Machine-learning estimates, not calculations

With ML-predicted r2SCAN+rVV10, we obtain for Pt (111)/Cs₂P₃ (001) (remark: this method failed a lab check: work of separation) a work of separation (WoS) of 0.65 J/m^2.